Output of a DFT surrogate (not calculations).

ML-r2SCAN run on AcMo3Na3O12 (Pnma, orthorhombic) finished: hole mass = 12.3 m_0
ML-r²SCAN with HSE06 band edges run on Ir on N-terminated diamond(001) (remark: this method failed a lab check) finished: n-type SBH = 3.21 eV